1. Ga4Sb3P (I-42m): ML-r²SCAN+rVV10 phonon free energy at 50 K 31.0 meV/atom
2. FeAs2Se6 (R3): ML-r²SCAN+rVV10 phonon free energy at 50 K 26.2 meV/atom
3. NiCuSi₂O₆ (No. 15): ML-r²SCAN phonon free energy at 50 K 87.7 meV/atom
4. TaMoO₄ (No. 109): ML-r²SCAN phonon free energy at 50 K 67.7 meV/atom